# Learned estimates of DFT results for possibly hypothetical materials

[ML-DD-RSH-CAM] GeO2 (Pbcn), N on O's site (remark: further charges may be stable): (+1/0) level relative to the valence band maximum = 2.0 eV
[ML-r²SCAN+rVV10 with HSE06 band edges] Ca3PbS4 (Cm, monoclinic), S-on-Pb antisite defect (remark: further charges may be stable): (+1/0) level relative to the valence band maximum = 0.3 eV
[ML-r²SCAN with HSE06 band edges] Ta2O5 (C2/c, monoclinic), Cl atom occupying an O lattice site (remark: further charges may be stable): (+1/0) level relative to the valence band maximum = 4.3 eV
[ML-HSE] In8Ag4Te16AuBr3 (P-1, triclinic), Sn atom occupying an In lattice site (remark: further charges may be stable): (+1/0) level relative to the valence band maximum = 0.8 eV